Surrogate-model predictions

With ML-predicted r²SCAN+rVV10, we obtain for P-3m1 Co<sub>2</sub>AlSi<sub>2</sub> (11-20)/Fm-3m NiSi<sub>2</sub> (110) a work of separation of 2.94 J/m². With ML-predicted r²SCAN+rVV10, we obtain for P-3c1 Mg4Nb2O9(0001) on F-43m BN(111)B a work of separation of 2.43 J/m².